Provenance: each value below was estimated by a machine-learned model emulating the named method, and none was calculated or measured. Some random noise has been added.

The value we adopt for the surrogate r2SCAN+rVV10 relaxed work of separation (cost per unit area of detaching the film, with the impurity on the more favourable face) of the Ir(111)-on-quartz-type GeO2(0001) interface carrying S at 6.0 atoms per nm² (remark: this method failed a lab check: a work of adhesion's change between two substrates) is 0.3 J/m2.
Based on surrogate r2SCAN, the solute segregation energy (energy with the dopant at its preferred interface site less that with it in the semiconductor) for one Pt atom in an interstitial position at the interface of amorphous Ta0.9Nb0.1O2.5 on Si(001) (remark: an idealized interface; a learned potential made the glass) is estimated at -0.07 eV.
Estimated relaxed separation work for Ag(001) bonded to paratellurite-type TeO2(101) with 1.0e15 atoms/cm² of Cl in between (remark: not checked against measurements) (surrogate r2SCAN): 0.05 J/m².
Property: defect binding energy (pair and separate parts all uncharged, positive means bound); system: the B-on-Ge substitution and the Ta interstitial in adjacent positions in the SiGe, ordered as zinc blende (the real alloy is random) lattice; surrogate HSE06 value: about 0.9 eV.
With the surrogate HSE06 functional, the neutral-pair binding energy for interstitial B directly beside an extra Ni atom between lattice sites in diamond works out to 3.48 eV.
For the segregation energy of an interface between Nb3Ga2 and Si(110) containing one As atom in place of a host Si atom (remark: an idealized interface), surrogate r2SCAN yields -0.99 eV.
Using surrogate r2SCAN, we find that the interfacial work of separation for the Cr(110)/VSi-ended V3Si(001) (A15 structure) interface with C impurities at 4.6e14 cm⁻² (remark: not checked against measurements) is 4.4 J/m2.
The surrogate r2SCAN+rVV10 prediction for the interfacial work of separation (both surfaces relaxed, impurity retained by the one that binds it more strongly) of Co(0001)/ZrO2(001) (tetragonal zirconia structure) with 3.9 atoms of Cl per square nanometre between film and substrate (remark: this method failed a lab check: a work of adhesion's change between two substrates) is 0.3 J/m².
In the surrogate HSE06 description of a pair of adjacent defects in germanium comprising Mn on a host lattice site and a single Al interstitial, the binding energy (energy released when two neutral defects form a neutral pair) is 2.8 eV.
We consider germanium containing a single Li interstitial attached to a vacancy whose nearest neighbours include one In (remark: all defects neutral), for which the surrogate HSE06 stepwise interstitial binding energy is about 1.5 eV.
At the surrogate r2SCAN level, the segregation energy for interstitial Ni where Ni3Ge meets Ge(110) (remark: an idealized interface) is -1.8 eV.
For an adsorbed Sc atom paired with an adsorbed Hf atom at nearest-neighbour distance in monolayer MoTe2, surrogate HSE06 gives the defect-pair binding energy (all species neutral, positive for attraction) as 0.9 eV.
In the case of one Mn atom in an interstitial position directly beside an extra Fe atom between lattice sites in rutile TiO2, the neutral-pair binding energy (positive when the pair is more stable than its separate neutral parts) from surrogate HSE06 is 0.3 eV.
Our surrogate r2SCAN+rVV10 estimate of the interfacial work of separation (both surfaces relaxed, impurity retained by the one that binds it more strongly) for Pb(001) bonded to calcium hexaboride-type LaB6(111) with Cl at 8.7 atoms per nm² in between (remark: this method has passed no lab check, and failed one on pairs that react) is 0.6 J/m2.
This section concerns a defect pair in SiC (P63mc) with one Co atom in an interstitial position next to the Te_C substitutional defect, whose pair binding energy (neutral charge states, negative if unbound) in surrogate HSE06 is 0.21 eV.
The value we adopt for the surrogate HSE06 pair binding energy of Nb at a site normally held by Si and the Zr-on-Ge substitution side by side in SiGe (F-43m) (remark: all defects neutral) is 2.5 eV.
